A fitted model's guesses for possibly hypothetical materials (not first-principles results).

compound	space group	functional	birefringence at 589 nm
C22H30BeO10	No. 2	ML-r2SCAN+rVV10 shifted to the HSE06 gap	0.34
LiCuAs2S2	No. 3	ML-r2SCAN+rVV10 shifted to the HSE06 gap	0.75
Pu2TaF18	No. 123	ML-r2SCAN+rVV10 shifted to the HSE06 gap	0.083
Li3SnBrO6	I-4	ML-r2SCAN+rVV10 shifted to the HSE06 gap	0.056
Tl2Pt3O4	No. 48	ML-r2SCAN+rVV10 shifted to the HSE06 gap	0.42
TlCaSbCl6	No. 5	ML-r2SCAN+U+rVV10 shifted to the HSE06 gap	0.044
KGaPo2	No. 140	ML-r2SCAN shifted to the HSE06 gap + SOC	0.69
TlAtCl2	No. 166	ML-r2SCAN+rVV10 shifted to the HSE06 gap	0.69
ZnNiVO4	No. 20	ML-r2SCAN+U shifted to the HSE06 gap	0.145
CsPaH2Cl8	No. 2	ML-r2SCAN+rVV10 shifted to the HSE06 gap	0.065
CsMgCrCl6	No. 149	ML-r2SCAN+U+rVV10 shifted to the HSE06 gap	0.0120
MoLi5F8	No. 82	ML-r2SCAN shifted to the HSE06 gap	0.0069
Tl3Mn2PaS6	C2/m	ML-r2SCAN shifted to the HSE06 gap	0.229
C6H6AuKO4	No. 14	ML-r2SCAN+rVV10 shifted to the HSE06 gap	0.238
C13H9MnBiO5	No. 74	ML-r2SCAN+rVV10 shifted to the HSE06 gap	0.26
La3AuSnO7	No. 173	ML-r2SCAN shifted to the HSE06 gap	0.049
AlAsS4	No. 23	ML-r2SCAN+rVV10 shifted to the HSE06 gap	0.220
Tl2S5	C2/m	ML-r2SCAN+rVV10 shifted to the HSE06 gap	1.04
Sr2Pb2Cu2TaO8Br	P4/mmm	ML-r2SCAN shifted to the HSE06 gap	0.200
Li2HfF6	No. 136	ML-r2SCAN shifted to the HSE06 gap	0.0249
LiCrI4	No. 112	ML-r2SCAN+U+rVV10 shifted to the HSE06 gap	0.182
Ca3Si2Se2O13	Pnma	ML-r2SCAN+rVV10 shifted to the HSE06 gap	0.031
HgCuF6	P2/m	ML-r2SCAN+rVV10 shifted to the HSE06 gap	1.28
SrMgO2	No. 152	ML-r2SCAN shifted to the HSE06 gap	0.0068
C10H10LiAlF4Sc4S	P21212	ML-r2SCAN+rVV10 shifted to the HSE06 gap	0.249
BaCo2S4	No. 11	ML-r2SCAN shifted to the HSE06 gap	0.69
Na3PS4	No. 62	ML-r2SCAN+rVV10 shifted to the HSE06 gap	0.030
Sc2GeO4(OH)2	No. 15	ML-r2SCAN shifted to the HSE06 gap	0.042
MgZnW2N4	No. 164	ML-r2SCAN shifted to the HSE06 gap	0.89
La3Ga2CrO9	No. 19	ML-r2SCAN shifted to the HSE06 gap	0.0168
YNaGa2Cl6	No. 146	ML-r2SCAN+rVV10 shifted to the HSE06 gap	0.0158
SrGeTeSe	No. 25	ML-r2SCAN+rVV10 shifted to the HSE06 gap	1.57